These calculated values have been blurred a little, so none is exact.

System: the Al_{Si}-Al_{Si} complex in ZrSiO₄ (I4₁/amd, tetragonal); functional: approximate HSE06; binding energy (neutral defects, positive if bound): 0.93 eV.
The (2-/0) transition level above the valence band obtained with approximate r2SCAN for Sc on Hf's site next to interstitial H in HfZrO4 (Pc, an ordered alloy) is about 3.43 eV.
If approximate HSE06 + SOC is used for the interface of AlAs with GaP₁₋ₓSbₓ (x = 0.25) on a (001) GaAs substrate, the resulting valence band offset Ev(AlAs) − Ev(GaP₀.₇₅Sb₀.₂₅) is about -0.73 eV.
Next is manganese substituted for aluminum or indium at the interface between In₀.₅Al₀.₅As and the InP(001) substrate (1.43×10¹⁴ cm⁻²), where approximate r2SCAN puts the ΔE_seg (In₀.₅Al₀.₅As bulk → interface) at about 0.01 eV.
